Neural-network predictions for real and hypothetical materials (not calculations).

Compound & Method & Electron barrier [eV] \\
\hline
Nb2O5(100)–Ir(001) interface & ML-r2SCAN+rVV10 with HSE06 band edges & 0.9 \\